Machine-learning estimates, not calculations

{"compound": "R-3m LiPb(01-12) on Pm-3m HoMg(110)", "method": "ML-r2SCAN+rVV10", "interface separation energy [J/m²]": 1.41}
{"compound": "orthorhombic antiperovskite Sr3SiO(100) with a rhombohedral Ni3Se2(01-12) overlayer", "method": "ML-r2SCAN+rVV10", "remark": "this method failed a lab check: work of separation", "interface separation energy [J/m²]": 1.55}
{"compound": "Ir(001) on KMgF3(110) (cubic perovskite structure)", "method": "ML-r2SCAN+rVV10", "remark": "this method failed a lab check: a work of adhesion's change between two substrates", "work of interfacial separation per unit area [J/m²]": 0.71}
{"compound": "cubic Pd16S7(110) with a tetragonal ZrSiSe(001) overlayer", "method": "ML-r2SCAN+rVV10", "interface separation energy [J/m²]": 1.2}
{"compound": "rhombohedral ZnPdF6(0001) with a cubic YH2(111) overlayer", "method": "ML-r2SCAN+rVV10", "remark": "this method failed a lab check: work of separation", "interface separation energy [J/m²]": 6.48}
{"compound": "orthorhombic NiGe(001) with a cubic ZrRh3(100) overlayer", "method": "ML-r2SCAN+rVV10", "interface separation energy [J/m²]": 3.88}
{"compound": "tetragonal BaAu2O4(112) with a cubic CeO2(110) overlayer", "method": "ML-r2SCAN+rVV10", "interface separation energy [J/m²]": 1.7}
{"compound": "CsCl-type NdHg(111) with an anti-ThCr2Si2-type La2BiO2(103) overlayer", "method": "ML-r2SCAN+rVV10", "interface separation energy [J/m²]": 1.47}
{"compound": "Pd(111) coating on orthorhombic perovskite-type YAlO3(100)", "method": "ML-r2SCAN+rVV10", "remark": "this method failed a lab check: a work of adhesion's change between two substrates", "work of interfacial separation per unit area [J/m²]": 1.42}
{"compound": "hexagonal Be(10-10) with an orthorhombic Cu2SnTe3(121) overlayer", "method": "ML-r2SCAN+rVV10", "interface separation energy [J/m²]": 1.04}
{"compound": "hexagonal Pt2Si3(0001) with a hexagonal Zr5Si3(0001) overlayer", "method": "ML-r2SCAN+rVV10", "interface separation energy [J/m²]": 3.33}
{"compound": "Al3Sc(111) coating on caesium chloride-type RuSi(110)", "method": "ML-r2SCAN+rVV10", "remark": "this method has passed no lab check, and failed one on pairs that react", "work of interfacial separation per unit area [J/m²]": 2.98}
{"compound": "tetragonal PbClF(001) with an orthorhombic Nb3B4(001) overlayer", "method": "ML-r2SCAN+rVV10", "remark": "this method failed a lab check: work of separation", "interface separation energy [J/m²]": 1.2}
{"compound": "Rh(111) coating on Ga-terminated 211 MAX-type Ti2GaC(0001)", "method": "ML-r2SCAN+rVV10", "remark": "this method has passed no lab check, and failed one on pairs that react", "work of interfacial separation per unit area [J/m²]": 4.48}
{"compound": "tetragonal Th2N2Te(103) with a cubic SrTiO3(110) overlayer", "method": "ML-r2SCAN+rVV10", "interface separation energy [J/m²]": 1.43}
{"compound": "rhombohedral CuAlO2(11-20) with a hexagonal ScAl3C3(0001) overlayer", "method": "ML-r2SCAN+rVV10", "interface separation energy [J/m²]": 1.56}
{"compound": "Fm-3m LaS(100) on P63/mmc Os(0001)", "method": "ML-r2SCAN+rVV10", "interface separation energy [J/m²]": 2.4}
{"compound": "hexagonal Zr5Si3(0001) with an orthorhombic PtSi(101) overlayer", "method": "ML-r2SCAN+rVV10", "interface separation energy [J/m²]": 3.59}
{"compound": "tetragonal Mo3B2(110) with a marcasite-type NiSb2(010) overlayer", "method": "ML-r2SCAN+rVV10", "interface separation energy [J/m²]": 2.86}
{"compound": "trigonal Zr5Te6(10-10) with a hexagonal Co(10-10) overlayer", "method": "ML-r2SCAN+rVV10", "interface separation energy [J/m²]": 2.71}
{"compound": "tetragonal AlInAs2(100) [zincblende (110)] with a body-centered tetragonal In(110) overlayer", "method": "ML-r2SCAN+rVV10", "remark": "this method failed a lab check: work of separation", "interface separation energy [J/m²]": 0.85}
{"compound": "rock-salt PaAs(100) with a delafossite PtCoO2(0001) overlayer", "method": "ML-r2SCAN+rVV10", "interface separation energy [J/m²]": 5.26}
{"compound": "tetragonal Zr3GeO8(001) with a tetragonal NiSi3P4(100) overlayer", "method": "ML-r2SCAN+rVV10", "interface separation energy [J/m²]": 0.98}
{"compound": "Fm-3m TbAs(100) on Fm-3m Pt(111)", "method": "ML-r2SCAN+rVV10", "interface separation energy [J/m²]": 2.89}
{"compound": "PuBr3-type DyCl3(010) with a hexagonal Mg(0001) overlayer", "method": "ML-r2SCAN+rVV10", "remark": "this method failed a lab check: work of separation", "interface separation energy [J/m²]": 0.5}
{"compound": "cubic V3Sn(100) with a L12 NbRh3(100) overlayer", "method": "ML-r2SCAN+rVV10", "interface separation energy [J/m²]": 4.81}
{"compound": "orthorhombic Cr3C2(100) with an orthorhombic Ta3S2(010) overlayer", "method": "ML-r2SCAN+rVV10", "interface separation energy [J/m²]": 2}
{"compound": "tetragonal Ba2SnO4(001) with a rhombohedral NaYS2(10-14) overlayer", "method": "ML-r2SCAN+rVV10", "interface separation energy [J/m²]": 1.19}
{"compound": "cubic ZrO2(111) with a hexagonal Ti5Si3(0001) overlayer", "method": "ML-r2SCAN+rVV10", "remark": "this method failed a lab check: work of separation", "interface separation energy [J/m²]": 1.83}
{"compound": "hexagonal Ta3AlC2(0001) with a cubic LuMg(110) overlayer", "method": "ML-r2SCAN+rVV10", "interface separation energy [J/m²]": 3.37}
{"compound": "tetragonal K2UO4(001) with an orthorhombic V3B4(112) overlayer", "method": "ML-r2SCAN+rVV10", "remark": "this method failed a lab check: work of separation", "interface separation energy [J/m²]": 0.66}
{"compound": "fcc Pd(111) with a pyrite-type PdSb2(111) overlayer", "method": "ML-r2SCAN+rVV10", "interface separation energy [J/m²]": 2.9}